Estimated by a model fitted to DFT

polar orthorhombic HfO2, substitutional Sc on the Hf sublattice beside substitutional Cu on the Hf sublattice / ML-predicted HSE06 (remark: shallow levels aren't counted) / transition level above valence band (+1/0): 0.63 eV
zinc-blende InP [F-43m], Al_In-Ta_In pair / estimated HSE06 (remark: shallow levels aren't counted) / transition level above valence band (+2/+1): 0.97 eV
α-quartz SiO2, complex of one Na atom in an interstitial position and an interstitial Cu atom at nearest-neighbour separation / ML-HSE06 (remark: shallow levels aren't counted) / ε(+3/+2) above the valence band maximum: 0.91 eV
HfZrO4 [Pc], I_O-Y_Zr complex, an ordered alloy / ML-predicted HSE06 (remark: shallow levels aren't counted) / ε(+6/+4) above the valence band maximum: 0.5 eV